monoclinic Ba8Ca3Ge2O7 in #7 | ML-r²SCAN and r²SCAN+rVV10 | ε∞ 8.5
tetragonal TiAl (101)/hexagonal Pd2Si (11-21) | ML-r²SCAN+rVV10 (remark: this method failed a lab check) | work of interfacial separation 3.58 J/m^2
junction between AlSb0.375As0.625 and AlSb0.625As0.375 on InP(110) | ML-HSE06 + SOC (remark: this method failed a lab check) | valence band offset Ev(AlAs0.625Sb0.375) − Ev(AlAs0.375Sb0.625) -0.24 eV
cubic Sc4C3 (100)/RuAlS2 (103) (I-42d) heterojunction | ML-r²SCAN+rVV10 with HSE06 band edges | valence band offset Ev(Sc4C3) − Ev(RuAlS2) 1.03 eV